Surrogate-model predictions

Within ML-estimated HSE, N on O's site next to Sc on Hf's site in HfO2 [Pca21] (remark: shallow levels aren't counted) is found to have an ε(1+/0) − Ev of 2.06 eV.